Rough figures, taken from calculations and perturbed at random.

For a complex of a missing O atom and Hf-site Zr in ferroelectric orthorhombic hafnia, we find the approximate DFT-HSE06 complex binding energy for neutral defects (energy cost of separating the pair) to be about 0.45 eV.
According to approximate DFT-HSE06, the complex binding energy for E_F = E_v + E_g/2 (energy cost of separating the pair) for a complex of O-site N and Al-site Hf in θ-aluminum oxide (C2/m) equals about 1.00 eV.
Here the segregation energy relative to bulk silicon for Ga in place of Ge or Si at the interface of Si on Si0.75Ge0.25(001) (1.66×10¹⁴ per cm²) (remark: the alloy is an ordered stand-in) is given by approximate DFT-r2SCAN as -0.09 eV.
Next is the chlorine interstitial defect at the interface formed by Si0.75Ge0.25 on the (110) face of silicon (sheet concentration of 1.19×10¹⁴ atoms/cm²) (remark: the alloy is an ordered stand-in), where approximate DFT-r2SCAN puts the E(impurity in Si0.75Ge0.25) − E(impurity in Si) at about -0.1 eV.
As for iridium containing dissolved boron at 650 kelvin, the segregation energy at the most favorable site with approximate DFT-r2SCAN comes out at -1.4 eV.
Approximate DFT-HSE06 complex binding energy for neutral defects (energy cost of separating the pair) for a complex of Al-site Ga and Al-site Ga in α-aluminum oxide: about 0.17 eV.
When Mg_i diffusion in hexagonal lanthana (2+ charge state) (remark: The lowest form's or the saddle's largest moves, in the smaller cell and then in HSE06, add up to over 0.8 Å, so HSE06's value is less sure) is treated with approximate DFT-HSE06, the migration energy in the (0 0 1) plane is 0.54 eV.
Modelling substitutional As on Ge site 3 of plane 5, with 3 Ge and 1 Si nearest neighbors, in sample 9 of an amorphous Ti0.50(Si,Ge)0.50 contact to Si0.5Ge0.5 with approximate r2SCAN (VASP, relaxed), one finds that the E_seg (bulk → site) is about -0.25 eV.
For substitutional B on Si site 3, coordinated by 6 Ti and 1 Si, on the film side of the interface between Si and amorphous Ti0.50Si0.50 (wide sample 8), the E_seg (bulk → site) expected from approximate HSE06 + SOC is about -0.41 eV.
The approximate r2SCAN+rVV10 value of the work of separation per unit area for tetragonal Fe2B(001)/rhombohedral Sb2Te3(0001) (remark: this method failed a lab check: work of separation) is 1.57 J/m^2.
In approximate DFT-r2SCAN, the conduction band offset E_c(AlN) − E_c(GaN) associated with the AlN/GaN(0001) heterojunction is 1.42 eV.
[approximate DFT-r2SCAN] The highest saddle-point energy for solute jumps for Ta-vacancy-assisted migration of Ta-site Ti in bcc tantalum metal is 0.43 eV.
Approximate DFT-HSE06 puts the complex binding energy for neutral defects (energy cost of separating the pair) for C on Si's site next to Zr on Si's site in α-quartz SiO2 (P3221) at about 0.85 eV.
Applied to bct In(110)/cubic LaAlO3(100) (remark: this method failed a lab check: work of separation), approximate r2SCAN+rVV10 gives the work of separation per unit area as about 0.5 J/m^2.
What does approximate DFT-r2SCAN give for the complex binding energy for Cl_C^{•} + Ti_Si^{×} ⇌ (Cl_C–Ti_Si)^{•} (energy cost of separating the pair) of a complex of Si-site Ti and C-site Cl in 4H-silicon carbide (P63mc)? about 1.22 eV.
